Surrogate-model predictions

When Sb2O3 (100) covered by Os (0001) is calculated with surrogate r2SCAN+rVV10 (remark: this method failed a lab check: a work of adhesion's change between two substrates), the ideal work of separation is 0.8 J/m2.
We ran surrogate r2SCAN+rVV10 on P63/mmc AuSn(0001) on R-3m Bi2Se3(0001) (remark: this method failed a lab check: work of separation) and found that its ideal work of separation is 0.6 J/m2.
When C2/m Ni3Sn4(100) on Pm-3m TmMg(100) is calculated with surrogate r2SCAN+rVV10, the ideal work of separation is 3.4 J/m2.
When Nb2O5 (100) grown on AgScO2 (0001) is calculated with surrogate r2SCAN+rVV10, the ideal work of separation is 0.8 J/m2.
When P4/mmm TiAl(110) on P63/mmc NiSb(10-10) is calculated with surrogate r2SCAN+rVV10, the ideal work of separation is 2.1 J/m2.
When Bi (0001) grown on LaTe (100) is calculated with surrogate r2SCAN+rVV10, the ideal work of separation is 0.7 J/m2.
We ran surrogate r2SCAN+rVV10 on LaMg (110) grown on Si3Ge (110) [diamond structure (100)] (remark: this method failed a lab check: work of separation) and found that its ideal work of separation is 2.7 J/m2.
We ran surrogate r2SCAN+rVV10 on LaNi2 (110) grown on SnSe (100) (Pnma) (remark: this method failed a lab check: work of separation) and found that its ideal work of separation is 1.6 J/m2.
When SnS (100) grown on KErS2 (0001) is calculated with surrogate r2SCAN+rVV10, the ideal work of separation is 0.3 J/m2.
We ran surrogate r2SCAN+rVV10 on P6/mmm TaB2(10-12) on Pm-3m RuAl(110) and found that its ideal work of separation is 4.3 J/m2.
When Pb (110) grown on Sr3SiO5 (110) is calculated with surrogate r2SCAN+rVV10 (remark: this method failed a lab check: work of separation), the ideal work of separation is 0.8 J/m2.
When BiCuS2 (001) grown on TaON (111) is calculated with surrogate r2SCAN+rVV10, the ideal work of separation is 0.8 J/m2.
We ran surrogate r2SCAN+rVV10 on I4/mmm Mn2Au(001) on I41md NbAs(101) and found that its ideal work of separation is 3.1 J/m2.
We ran surrogate r2SCAN+rVV10 on Fd-3m NdPt2(100) on Fm-3m Ir(111) and found that its ideal work of separation is 3.8 J/m2.
We ran surrogate r2SCAN+rVV10 on P63/mmc Na3Sb(0001) on Fm-3m PbTe(100) and found that its ideal work of separation is 0.5 J/m2.
When ThN (100) grown on δ-NbN (100) is calculated with surrogate r2SCAN+rVV10, the ideal work of separation is 2 J/m2.
We ran surrogate r2SCAN+rVV10 on Fd-3m LaPt2(110) on F-43m ZnS(110) (remark: this method failed a lab check: work of separation) and found that its ideal work of separation is 1.7 J/m2.
When Fm-3m TiC(100) on P63/mmc Mg(0001) is calculated with surrogate r2SCAN+rVV10, the ideal work of separation is 1.7 J/m2.
We ran surrogate r2SCAN+rVV10 on LuPd (110) grown on FePt (101) and found that its ideal work of separation is 3.5 J/m2.
When Cmcm TaB(001) on Fm-3m BaSe(100) is calculated with surrogate r2SCAN+rVV10 (remark: this method failed a lab check: work of separation), the ideal work of separation is 0.9 J/m2.
When TbHg (100) grown on HfB12 (111) is calculated with surrogate r2SCAN+rVV10, the ideal work of separation is 4.1 J/m2.
We ran surrogate r2SCAN+rVV10 on Fe2B (001) grown on Ta2Te3 (20-1) and found that its ideal work of separation is 1.3 J/m2.
When InBi (001) grown on TmOI (001) is calculated with surrogate r2SCAN+rVV10 (remark: this method failed a lab check: work of separation), the ideal work of separation is 0.2 J/m2.
We ran surrogate r2SCAN+rVV10 on cubic GeTe (100) grown on Ca3SnO (100) and found that its ideal work of separation is 1 J/m2.
We ran surrogate r2SCAN+rVV10 on P63/mmc Ru(10-11) on C2221 Y3TaO7(110) (remark: this method failed a lab check: work of separation) and found that its ideal work of separation is 2 J/m2.
When CaWO4 (001) grown on Bi2Te3 (0001) is calculated with surrogate r2SCAN+rVV10, the ideal work of separation is 0.2 J/m2.
We ran surrogate r2SCAN+rVV10 on Im-3m W(110) on Pnma PdSi(111) and found that its ideal work of separation is 4.7 J/m2.
When Ta2B (001) grown on GaAs (110) is calculated with surrogate r2SCAN+rVV10 (remark: this method failed a lab check: work of separation), the ideal work of separation is 2.8 J/m2.
We ran surrogate r2SCAN+rVV10 on HfRu (110) grown on LuMg (110) and found that its ideal work of separation is 3.3 J/m2.
When Ho (10-11) grown on VP (10-10) is calculated with surrogate r2SCAN+rVV10, the ideal work of separation is 3.3 J/m2.
When ScPt (110) grown on rhombohedral Al2O3 (01-12) is calculated with surrogate r2SCAN+rVV10 (remark: this method failed a lab check: work of separation), the ideal work of separation is 2.2 J/m2.
We ran surrogate r2SCAN+rVV10 on DyH2 (110) grown on Na2PtO2 (010) (remark: this method failed a lab check: work of separation) and found that its ideal work of separation is 1.1 J/m2.